Machine-learning estimates (not first-principles results):

Within ML-r²SCAN, Sr2YAl3 (Cm) is found to have an atomic volume of 28.8 Å^3/atom. Ce2Sb2H4XeBr10 (P-1) was studied in ML-r²SCAN+rVV10 shifted to the HSE06 gap, where its ν_d equals 22.7. C20H16CdN6O10 (P-1) was studied in ML-r²SCAN+rVV10, where its atomic volume equals 9.63 Å^3/atom. Within ML-r²SCAN, Pt4RhZn (C2/c) is found to have an imaginary part of the interband dielectric function at 3 eV of 12.9. Lu2MnO6 (C2/c) was studied in ML-r²SCAN+U shifted to the HSE06 gap, where its static electronic birefringence equals 0.218. MgIr2Al (P-6) was studied in ML-r²SCAN, where its density equals 12.5 g/cm³. Within ML-r²SCAN, Rb4ZnV5O15Cl (P4) is found to have an electron mass m* in the basal (ab) plane of 11.2 m_0. Sb2Fe4O9 (Pbam) was studied in ML-r²SCAN+U, where its elastic constant C11 equals 141 GPa. Within ML-r²SCAN+U shifted to the HSE06 gap, CdMn4O8 (Imm2) is found to have a refractive index extrapolated to infinite wavelength of 2.29. Within ML-r²SCAN, Ca2WAu (P21/m) is found to have a λ × ρ_0 of 25.0 ×10⁻¹⁶ Ω m². Mg2ZnTa2O8 (C2/c) was studied in ML-r²SCAN+U shifted to the HSE06 gap, where its real refractive index (589 nm) equals 2.01. Within ML-r²SCAN+rVV10, SmPoI (P21/c) is found to have a DOS effective mass m*_DOS (holes) of 0.93 m_0. Within ML-r²SCAN, VMo6Ni (P4/mmm) is found to have a spin polarization at the Fermi level of 0 %. Within ML-r²SCAN, Sr7CaV7F44 (Cmc21) is found to have an elastic constant C44 of 20.4 GPa. Within ML-r²SCAN, BaZn2 (P1) is found to have an elastic constant C33 of 45 GPa. Within ML-r²SCAN, Rb2Ge(IO3)6 (R-3) is found to have an ionic dielectric constant ε_ion of 7.4.